Estimated by a model fitted to DFT

Task: estimate the estimated HSE06 result for the I_O-Ti_Zr pair in monoclinic ZrO2 (space group P21/c).
Answer: pair binding energy (I_O(0) + Ti_Zr(-1) → I_O–Ti_Zr(-1)) 1.11 eV

Task: estimate the ML-predicted HSE06 hybrid DFT result for a pair made of vanadium replacing Si and a Fe interstitial defect in 4H-silicon carbide.
Answer: E_bind for vanadium_Si^{1-} + Fe_i^{1+} → (vanadium_Si-Fe_i)^{0} (positive means attraction) 1.38 eV